Q: What does ML-r2SCAN give for TaBe2NbGe2 [P3m1]?
A: The bulk modulus is 170 GPa.

Q: What does ML-r2SCAN+U give for Sr₂Cr₂O₇ [No. 2]?
A: The bulk modulus is 69 GPa.